Machine-learning estimates, not calculations

1. rhombohedral PdCoO₂ (011̄2)/monoclinic Pd₇Se₂ (001) junction: ML-estimated r²SCAN+rVV10 W_sep 1.54 J/m2
2. L21 Co₂MnAl (110)/half-Heusler lithium zinc nitride (110) junction: ML-estimated r²SCAN+rVV10 (remark: this method failed a lab check: work of separation) W_sep 2.55 J/m2
3. β-W (110)/rock-salt potassium iodide (110) junction: ML-estimated r²SCAN+rVV10 (remark: this method failed a lab check: work of separation) W_sep 0.81 J/m2
4. tetragonal Ta₂Ni (110)/hexagonal Zr₅Al₃C (0001) junction: ML-estimated r²SCAN+rVV10 W_sep 5.07 J/m2
5. cubic ScPt₃ (100)/orthorhombic chromium monoboride (111) junction: ML-estimated r²SCAN+rVV10 W_sep 4.12 J/m2
6. niobium monoxide (110)/calcium (001) interface: ML-estimated r²SCAN+rVV10 (remark: this method has passed no lab check, and failed one on pairs that react) W_sep 2.02 J/m2
7. δ-Ni₂Si (100)/monoclinic tantalum trisulfide (101̄) junction: ML-estimated r²SCAN+rVV10 W_sep 1.45 J/m2
8. hafnium germanate (112)/palladium (001) interface: ML-estimated r²SCAN+rVV10 (remark: this method failed a lab check: a work of adhesion's change between two substrates) W_sep 1.66 J/m2
9. monoclinic niobium diantimonide (001)/orthorhombic nickel monosilicide (111) junction: ML-estimated r²SCAN+rVV10 W_sep 3.08 J/m2
10. B₂₇-TiB (001)/trigonal titanium disulfide (0001) junction: ML-estimated r²SCAN+rVV10 (remark: this method failed a lab check: work of separation) W_sep 2.55 J/m2
11. monoclinic CuAl (001)/cubic ScNiSb (100) junction: ML-estimated r²SCAN+rVV10 (remark: this method failed a lab check: work of separation) W_sep 2.56 J/m2
12. titanium disilicide (001) [Fddd]/tetragonal CuAu (001) junction: ML-estimated r²SCAN+rVV10 W_sep 3.44 J/m2